Estimates, from a fitted model

Columns: ML-estimated formation energy [eV atom⁻¹]; ML-estimated Debye temperature [kelvins]; ML-estimated melting point [kelvin]; ML-estimated Vickers hardness [gigapascals]
Ba$_2$ZrF$_2$: -2.4 200 1265 2.6
Rb$_4$CaSb$_2$Cl$_{12}$: -1.8 170 798 0.8
Ba$_3$WN$_4$: -1.1 230 1693 4.5
Nd$_2$P$_3$N$_7$: -1.2 550 1791 13
YbO$_{13}$: -0.50 230 424 2.0
GaSi: -0.01 390 711 5.5
KCa$_2$Se$_2$ClO$_{11}$: -1.6 330 1001 2.4
Pt$_3$W$_2$ [C2/c]: -0.26 340 2275 5.7
CdC$_{12}$N$_4$Cl$_2$: 0.25 240 703 3.1
Ca4Ta5O15: -3.2 490 2189 10
FeCu$_3$: 0.08 340 1231 2.5
GeH$_4$S$_2$O$_{10}$: -1.4 400 602 2.4
Cs2Bi2S7: -0.62 160 845 1.0
TbBrO: -3.3 240 1652 2.8
K$_3$BiCl$_6$: -1.7 170 763 0.50
TeF6: -2.1 180 262 1.2
In$_4$P$_6$S$_{15}$: -0.42 210 791 1.5
Sr$_4$PdS$_6$ [R$\bar{3}$c]: -1.8 280 1549 3.1
cesium tetragermanate [P$\bar{3}$c1]: -2.0 370 1361 6.4
CoI$_3$: -0.26 120 564 1.2
MgAl2: -0.04 440 984 1.9
BaSm2MnS5: -2.1 260 1775 2.8
aluminum monotelluride: -0.52 200 1198 0.71
EuBr3: -2.0 150 879 0.9
Ga$_{0.94}$B$_{0.06}$N: -0.73 640 2069 17
GaOs: -0.13 340 1951 4.0
CaAl$_4$S$_7$: -1.6 350 1443 3.3
Fe3N10Si6: -1.0 780 1958 18
La$_2$ZnGa$_2$O$_7$: -2.9 420 1836 8
Li3AlSbP: -0.70 400 1314 4.4
Ba$_2$Se: -1.6 160 1485 0.9
Fe$_2$SiO$_4$H$_2$: -1.8 460 1130 5.7